At the ML model of a dielectric-dependent hybrid + SOC level, KTa0.25Nb0.75O3/PbZrO3 on Ba0.5Pb0.5HfO3(001) (remark: this method failed a lab check) shows an electron barrier from the first layer into the second of 1.18 eV.
At the ML-r2SCAN level, Sr2AgTcO6 (P21/c) shows a predicted band gap of 0.55 eV.
At the ML-RPBE level, the Er₂Cr₂C₃ (001) surface (C2/m) shows an adsorption energy of N by RPBE of -0.87 eV.
At the ML-r2SCAN level, TlIrF₄ (I4/mcm) shows a mean electron mass of 0.87 m_e.
According to ML-r2SCAN, a neutral S vacancy (VS) in CuSc₂S₄ (Fd-3m) (S-rich growth conditions) has a defect formation energy of 1.23 eV.
According to ML-r²SCAN+rVV10 on a learned potential's paths, vacancy-mediated As self-diffusion in Sr₂InBiAs (P2₁/m) (path: the easiest) has a migration barrier of 1.27 eV.
At the ML-HSE06 level, InNbO₃ (P4mm) shows a predicted band gap of 0.80 eV.
According to ML-r²SCAN+rVV10, Li₃Y₃ZrSe₈ (R-3m) has a shear modulus of 26.9 GPa.
According to ML-r²SCAN+rVV10, the Nb₃Au(100)/SiO₂(101) (I-42d) interface (remark: this method failed a lab check) has a work of separation of 2.81 J/m².
At the ML-HSE06 level, the Li interstitial (Liᵢ) in Mg₂B₂₄C (P-4n2) (remark: further charges may be stable) shows a transition level above valence band (+1/0) of 3.30 eV.
At the ML-r²SCAN+U level, Mn₈MoSi₁₅O₄₀ (P-1) shows a predicted band gap of 2.55 eV.
According to ML-r²SCAN+rVV10, BaLa₂I₈ (C2/m) has a hole mass of 1.32 m_e.
According to ML-r²SCAN+U, MgMn₇Al₈Cr₄O₂₆ (P-42m) has a mean electron mass of 2.19 m_e.
According to ML-r²SCAN+rVV10, the W(110)/single-layer InSe junction has a unrelaxed work of separation of 4.24 J/m².
At the ML-r²SCAN with hybrid band edges level, amorphous Zr₀.₇Mg₀.₃O₁.₇ on a GaAs substrate (remark: a learned potential made the glass; this method failed a lab check) shows an electron barrier of 1.77 eV.
According to ML-r²SCAN+D3, As₁₁Sb₁₈Se₇₁ glass (remark: a learned potential made the glass) has a predicted gap without tail states of 1.21 eV.